Machine-learning estimates, not calculations

formula & theory & remark & interface separation energy [J m⁻²] \\
\hline
Pnma PtSi (100) grown on R-3m LiPb (11-20) & ML-r2SCAN+rVV10 & - & 1.7 \\
Pnma LaLuO$_{3}$ (100) grown on P2$_{1}$/c SrBiO$_{3}$ (010) & ML-r2SCAN+rVV10 & - & 2.3 \\
Fm-3m Au (100) grown on R-3m AgScO$_{2}$ (01-12) & ML-r2SCAN+rVV10 & this method failed a lab check: work of separation & 1.1 \\
Pm-3n Nb$_{3}$Te (110) grown on P-6m2 NbN (10-10) & ML-r2SCAN+rVV10 & - & 3.7 \\